These calculated values have been blurred a little, so none is exact

compound & symmetry & case & method & remark & migration energy barrier along the [0 1 0] direction [eV] \\
\hline
Ga2O3 & C2/m & F migration by the interstitial mechanism, β-phase, charge +1 & approximate DFT-r2SCAN & The lowest form's or the saddle's largest moves, in the smaller cell and then in HSE06, add up to over 0.8 Å, so HSE06's value is less sure; At the highest saddle the closed shell isn't the lowest electronic state & 1.75 \\